Estimated by a model fitted to DFT

## CsCuO(100)/B(01-12) junction
ML-predicted r2SCAN+rVV10 results
work per unit area to separate the interface into two free surfaces: 1.66 J/m²

## R-3m Sb(0001) on P42/mnm V8N(110)
ML-predicted r2SCAN+rVV10 results
work per unit area to separate the interface into two free surfaces: 2.93 J/m²